{"compound": "(100) Ba₂Nb₂O₇ surface", "space_group": "Cmc2₁, #36", "method": "ML-r2SCAN", "surface energy per unit area [J/m^2]": 0.88}